Machine-learning estimates, not calculations

According to ML-estimated r2SCAN+rVV10, CuGaS2 (101) [I-42d] covered by InGaAs2 (112) [P-4m2] [zincblende (110)] has an interface separation energy of 0.77 J/m^2. According to ML-estimated r2SCAN+rVV10, P42/mnm IrO2(110) on P4/nmm PrOI(001) (remark: this method failed a lab check: work of separation) has an interface separation energy of 0.48 J/m^2. According to ML-estimated r2SCAN+rVV10, Fm-3m Ir2P(111) on Pm-3m ScPt(110) has an interface separation energy of 3.47 J/m^2. According to ML-estimated r2SCAN+rVV10, Cu (110) [Fm-3m] covered by NbP (101) [I41md] has an interface separation energy of 3.13 J/m^2.